Estimated by a model fitted to DFT

ML-r2SCAN+rVV10 run on cubic ThGe(100)/orthorhombic CaNb₂O₄(100) interface (remark: this method failed a lab check: work of separation) finished: work of separation W_sep = 1.37 J m-2
ML-r2SCAN+rVV10 run on tetragonal BaHfN₂(001)/tetragonal CaHCl(001) interface finished: work of separation W_sep = 0.33 J m-2
ML-r2SCAN+rVV10 run on orthorhombic VB(001)/tetragonal SrGa₄(101) interface finished: work of separation W_sep = 3.34 J m-2
ML-r2SCAN+rVV10 run on Li(110)/polar orthorhombic hafnia-structured HfO₂(100) stack (remark: this method failed a lab check: a work of adhesion's change between two substrates) finished: work of separation W_sep = 1.56 J m-2
ML-r2SCAN+rVV10 run on cubic Ac(111)/cubic HfW₂(111) interface finished: work of separation W_sep = 3.06 J m-2
ML-r2SCAN+rVV10 run on hexagonal V₂AlC(101̄0)/orthorhombic Cu₂GeTe₃(010) interface finished: work of separation W_sep = 1.08 J m-2
ML-r2SCAN+rVV10 run on cubic TaC(100)/orthorhombic TiB(210) interface finished: work of separation W_sep = 3.86 J m-2
ML-r2SCAN+rVV10 run on Sb(0001)/PbWO₄(001) stack (remark: this method failed a lab check: a work of adhesion's change between two substrates) finished: work of separation W_sep = 0.31 J m-2
ML-r2SCAN+rVV10 run on orthorhombic LaGaO₃(001)/cubic Ge(110) interface finished: work of separation W_sep = 1.55 J m-2
ML-r2SCAN+rVV10 run on Al(001)/CaTiO₃(001) stack (remark: this method failed a lab check: a work of adhesion's change between two substrates) finished: work of separation W_sep = 1.1 J m-2
ML-r2SCAN+rVV10 run on cubic TiN(100)/trigonal SrMg₂As₂(101̄1) interface (remark: this method failed a lab check: work of separation) finished: work of separation W_sep = 0.72 J m-2
ML-r2SCAN+rVV10 run on hexagonal WC(101̄0)/tetragonal Mo₂B(211) interface finished: work of separation W_sep = 5.29 J m-2
ML-r2SCAN+rVV10 run on tetragonal Ta₅Si₃(101)/tetragonal W₅Si₃(101) interface finished: work of separation W_sep = 5.36 J m-2
ML-r2SCAN+rVV10 run on P42/mnm IrO2(110) on Fm-3m YP(100) finished: work of separation W_sep = 2.02 J m-2
ML-r2SCAN+rVV10 run on cubic ZnSe(110)/orthorhombic LaInO₃(110) interface finished: work of separation W_sep = 0.71 J m-2
ML-r2SCAN+rVV10 run on tetragonal Pd₄Se(100)/orthorhombic Sc₂Se₃(001) interface (remark: this method failed a lab check: work of separation) finished: work of separation W_sep = 1.67 J m-2
ML-r2SCAN+rVV10 run on R-3m PdCoO2(01-15) on P21/m Nb2Se3(10-1) finished: work of separation W_sep = 1.32 J m-2
ML-r2SCAN+rVV10 run on cubic HoRh(110)/tetragonal ZrH₂(101) interface finished: work of separation W_sep = 2.18 J m-2
ML-r2SCAN+rVV10 run on cubic ZrOS(100)/cubic Cu₃TaTe₄(100) interface finished: work of separation W_sep = 0.85 J m-2
ML-r2SCAN+rVV10 run on C2/m Ni3Sn4(100) on R-3c Al2O3(11-23) (remark: this method failed a lab check: work of separation) finished: work of separation W_sep = 1.45 J m-2
ML-r2SCAN+rVV10 run on hexagonal Os(101̄0)/cubic PbS(111) interface (remark: this method failed a lab check: work of separation) finished: work of separation W_sep = 1.04 J m-2
ML-r2SCAN+rVV10 run on orthorhombic ScGe₂(021)/cubic LaAlO₃(110) interface (remark: this method failed a lab check: work of separation) finished: work of separation W_sep = 1.71 J m-2
ML-r2SCAN+rVV10 run on tetragonal Gd₂BiO₂(101)/cubic Rh(110) interface finished: work of separation W_sep = 2.55 J m-2
ML-r2SCAN+rVV10 run on orthorhombic NiSb₂(010)/tetragonal K₂HgO₂(110) interface (remark: this method failed a lab check: work of separation) finished: work of separation W_sep = 0.48 J m-2
ML-r2SCAN+rVV10 run on cubic ErMg(111)/hexagonal MoTe₂(0001) interface (remark: this method failed a lab check: work of separation) finished: work of separation W_sep = 1.62 J m-2
ML-r2SCAN+rVV10 run on orthorhombic ZrSi₂(010)/orthorhombic ZrO₂(100) interface (remark: this method failed a lab check: work of separation) finished: work of separation W_sep = 2.47 J m-2
ML-r2SCAN+rVV10 run on trigonal HfTe₂(0001)/rhombohedral Ti₅Al₂C₃(0001) interface finished: work of separation W_sep = 1.89 J m-2
ML-r2SCAN+rVV10 run on P42/mnm CoGa3(111) on Fd-3m LiGa(111) finished: work of separation W_sep = 1.53 J m-2
ML-r2SCAN+rVV10 run on tetragonal Sn(100)/monoclinic InTaO₄(010) interface (remark: this method failed a lab check: work of separation) finished: work of separation W_sep = 0.73 J m-2
ML-r2SCAN+rVV10 run on orthorhombic TaB(010)/orthorhombic CsS(101) interface (remark: this method failed a lab check: work of separation) finished: work of separation W_sep = 0.75 J m-2
ML-r2SCAN+rVV10 run on cubic NiSi₂(111)/hexagonal Ru(101̄0) interface finished: work of separation W_sep = 4.05 J m-2
ML-r2SCAN+rVV10 run on cubic Ni(100)/trigonal Ti₆O(101̄0) interface finished: work of separation W_sep = 4.96 J m-2